# Predictions of a model fitted to DFT for possibly hypothetical materials

At the ML-r²SCAN+rVV10 level, amorphous Ge28Te23Se12S37 (remark: a learned potential made the glass) shows an energy of formation of -0.2 eV/atom. At the ML-r²SCAN+rVV10 level, amorphous (SiO2)0.691(TeO2)0.144(TiO2)0.134(B2O3)0.031 (remark: a learned potential made the glass) shows an energy of formation of -2.7 eV/atom. At the ML-r²SCAN+rVV10 level, amorphous Hf57Al28Sn15 oxynitride with 14% N (remark: a learned potential made the glass) shows an energy of formation of -3.0 eV/atom. At the ML-r²SCAN+rVV10 level, amorphous Ag26In13Te61 (remark: a learned potential made the glass) shows an energy of formation of -0.1 eV/atom. According to ML-r²SCAN+rVV10, amorphous Ti0.47Si0.27Al0.26O1.247N0.416 (remark: a learned potential made the glass) has an energy of formation of -2.7 eV/atom. According to ML-r²SCAN+rVV10, amorphous Zn24Te76 (remark: a learned potential made the glass) has an energy of formation of -0.1 eV/atom. At the ML-r²SCAN+rVV10 level, amorphous In9As38Sb13Se40 (remark: a learned potential made the glass) shows an energy of formation of -0.1 eV/atom. According to ML-r²SCAN+rVV10, amorphous La60B5H35 (ρ = 1.900 g/cm³) (remark: a learned potential made the glass) has an energy of formation of -0.4 eV/atom. According to ML-r²SCAN+rVV10, amorphous (SiO2)0.81(Al2O3)0.149(P2O5)0.042 (remark: a learned potential made the glass) has an energy of formation of -3.0 eV/atom. According to ML-r²SCAN+rVV10, amorphous C38Si35P27 oxide (remark: a learned potential made the glass) has an energy of formation of -2.4 eV/atom. At the ML-r²SCAN+rVV10 level, amorphous Ge39Sb52Te9 (remark: a learned potential made the glass) shows an energy of formation of 0.1 eV/atom. According to ML-r²SCAN+rVV10, amorphous Al91Ti9 oxide (remark: a learned potential made the glass) has an energy of formation of -3.2 eV/atom. According to ML-r²SCAN+rVV10, amorphous Ge10Sb27Te47S16 (remark: a learned potential made the glass) has an energy of formation of 0.0 eV/atom. According to ML-r²SCAN+rVV10, amorphous Al34B9C46H11 (ρ = 2.272 g/cm³) (remark: a learned potential made the glass) has an energy of formation of 0.1 eV/atom. At the ML-r²SCAN+rVV10 level, amorphous Te41Ti35Nb17Bi7 oxide (remark: a learned potential made the glass) shows an energy of formation of -2.2 eV/atom. According to ML-r2SCAN meta-GGA, W51Nb12B37 glass (remark: a learned potential made the glass) has an energy of formation of 0.0 eV/atom. According to ML-r²SCAN+rVV10, amorphous (GeO2)0.514(TiO2)0.343(Bi2O3)0.143 (remark: a learned potential made the glass) has an energy of formation of -2.1 eV/atom. At the ML-r²SCAN+rVV10 level, amorphous Al45B32Si23 oxynitride with 5% N (remark: a learned potential made the glass) shows an energy of formation of -2.8 eV/atom. At the ML-r²SCAN+rVV10 level, amorphous (HfO2)0.73(ZrO2)0.18(TiO2)0.09 (remark: a learned potential made the glass) shows an energy of formation of -3.7 eV/atom. According to ML-r²SCAN+rVV10, amorphous (SiO2)0.667(Al2O3)0.2(Li2O)0.133 (remark: a learned potential made the glass) has an energy of formation of -3.0 eV/atom. According to ML-r2SCAN meta-GGA, Co86Ni8Hf6 glass (remark: a learned potential made the glass) has an energy of formation of 0.0 eV/atom. According to ML-r²SCAN+rVV10, amorphous As5Te63Se32 (remark: a learned potential made the glass) has an energy of formation of 0.1 eV/atom. According to ML-r²SCAN+rVV10, amorphous Zn83Fe17 oxide (remark: a learned potential made the glass) has an energy of formation of -1.6 eV/atom. At the ML-r²SCAN+rVV10 level, amorphous N53Y47 oxide (remark: a learned potential made the glass) shows an energy of formation of -2.5 eV/atom. At the ML-r²SCAN+rVV10 level, amorphous (ZrO2)0.453(SnO2)0.384(In2O3)0.163 (remark: a learned potential made the glass) shows an energy of formation of -2.5 eV/atom. According to ML-r²SCAN+rVV10, amorphous (ZnO)0.73(SrO)0.16(WO3)0.08(SnO2)0.03 (remark: a learned potential made the glass) has an energy of formation of -1.9 eV/atom. According to ML-r²SCAN+rVV10, amorphous In8Ge11Te28Se53 (remark: a learned potential made the glass) has an energy of formation of -0.1 eV/atom. According to ML-r2SCAN meta-GGA, amorphous Mn58Si18B24 (remark: a learned potential made the glass) has an energy of formation of -0.1 eV/atom. At the ML-r2SCAN meta-GGA level, amorphous Co78Ta15P7 (remark: a learned potential made the glass) shows an energy of formation of 0.0 eV/atom. According to ML-r²SCAN+rVV10, amorphous (SiO2)0.542(Ta2O5)0.205(HfO2)0.253 (remark: a learned potential made the glass) has an energy of formation of -3.1 eV/atom. At the ML-r²SCAN+rVV10 level, amorphous Hf87Ti7Al6 oxide (remark: a learned potential made the glass) shows an energy of formation of -3.7 eV/atom. According to ML-r²SCAN+rVV10, amorphous In39Sn10Se51 (remark: a learned potential made the glass) has an energy of formation of -0.5 eV/atom.